# Approximate values from a learned model

We ran ML-GW (G0W0@r2SCAN) on Ba3As2S6 [R3c] and found that its estimated energy gap including spin-orbit interaction is 3.54 eV.